Estimated by a model fitted to DFT

{"formula": "polar orthorhombic HfO2", "case": "Li-on-Hf substitution as a nearest neighbour of one Na atom in an interstitial position", "xc": "surrogate HSE06", "binding energy for E_F pinned at the conduction band's bottom [eV]": 0.81}